Crystal  Space group  Theory  Estimated minimum direct band gap with spin-orbit coupling [eV]
cubic Cs6MgI8  No. 225  ML-hybrid DFT (HSE06)  4.21
trigonal Tl2BaTe2  No. 164  ML-hybrid DFT (HSE06)  1.59
orthorhombic Li7Hf6Pt3F37  No. 62  ML-DFT (r2SCAN)  2.02
rhombohedral MgPt(BO3)2  No. 148  ML-hybrid DFT (HSE06)  4.24